ZnLaRhO₄ (Imma) by ML-HSE06 -> birefringence δ 0.161